1. ScPaS4 (space group C2/m): ML-r²SCAN bulk modulus 30.4 GPa
2. NiCoLa4S8 (space group F-43m): ML-r²SCAN average electron effective mass 5.0 m_e
3. zinc thiogallate (space group I-43m, cubic): ML-HSE electronic part of the relative permittivity (ε_el) 5.23
4. Y2CoRu3Si4 (space group P-4m2): ML-r²SCAN bulk modulus 156 GPa
5. bismuth sulfide (space group C2/m, monoclinic), sulfur-site arsenic (AsS): ML-DD-RSH-CAM (remark: further charges may be stable) ε(1+/0) − E_v 0.83 eV
6. indium lead arsenide (In2PbAs2) (space group P63/mmc, hexagonal), (0001) surface: ML-r²SCAN+rVV10 surface energy per unit area 0.55 J/m2
7. amorphous Ti74Te26 oxide: ML-r²SCAN+rVV10 (remark: a learned potential made the glass) per-atom formation energy -2.71 eV per atom
8. O1 S4 Sr5 (space group I4, tetragonal): ML-r²SCAN and r²SCAN+rVV10 electronic part of the relative permittivity (ε_el) 4.19
9. Bi(0001)/MgAl2O4(001) interface: ML-r²SCAN+rVV10 with HSE06 band edges electron injection barrier 3.47 eV
10. InSbS3(001) [Pnma] grown on InP(111)A [F-43m], coincidence cell 3: ML-r²SCAN+rVV10 (remark: this method failed a lab check) work of interfacial separation 0.50 J/m2
11. Au1 Br1 Cl2 Cs1 (space group I4/mmm, tetragonal): ML-r²SCAN+rVV10 formation energy per atom -1.23 eV per atom
12. B6 Ca7 O18 Zr1 (space group P-1, triclinic): ML-HSE predicted electronic band gap 6.11 eV
13. BaCuP2O7 (space group Cc): ML-r²SCAN hole eff. mass 13.2 m_e
14. AlP/Al0.5Ga0.5As on InP(110): ML-HSE06 + SOC (remark: this method failed a lab check) VBO (AlP relative to Al0.5Ga0.5As) -0.55 eV
15. monolayer HfSe2 contacted by TaN(110): ML-r²SCAN+rVV10 work of separation without relaxation 1.58 J/m2
16. aluminum containing dissolved iron at 650 kelvin: ML-r²SCAN grain boundary segregation free energy -0.35 eV